All results below come from a machine-learned surrogate that estimates what the named method would give; none is a calculation or measurement. Some random noise has been added.

In ML-r²SCAN, the solute segregation energy (energy with the dopant at its preferred interface site less that with it in the semiconductor) associated with a single Pt interstitial placed at the Ta₂B-on-Si(001) interface (remark: an idealized interface) is about -2.3 eV.
The binding energy E_b (isolated defects minus complex) for neutral pair from neutral constituents obtained with ML-HSE06 for the C_As-P_As complex in CuAu-type In0.5Ga0.5As (ordered alloy) is 0.3 eV.
What does ML-r²SCAN give for the interface segregation energy (lowest-energy interface site minus semiconductor bulk site) of Mg at a site normally held by Si at the ScNi (relaxed from COD 1523178)/Si(001) interface (remark: an idealized interface)? -3.8 eV.
The value we adopt for the ML-r²SCAN segregation energy (energy change on moving the dopant from inside the semiconductor to its most stable interface site) of the PtGe₂/Ge(111) interface with a single As atom replacing Ge (remark: an idealized interface) is -0.60 eV.
Note on Cd on Ge's site next to Cu on Ge's site in diamond-cubic Ge (Fd-3m): binding energy for neutral defects (isolated defects minus complex) with ML-HSE06 is 0.7 eV.
For As at a site normally held by Si at the SiGe(110) face beneath a layer of Pt₂Si (remark: an idealized interface), the minimum segregation energy (interface minus semiconductor interior, at the most favourable site) expected from ML-r²SCAN is -0.66 eV.
Based on ML-HSE06, the binding energy of the complex (energy cost of separating the pair) for neutral pair from neutral constituents for beryllium on a lattice site next to a molybdenum interstitial defect in diamond-cubic germanium (Fd-3m) is estimated at 1.68 eV.
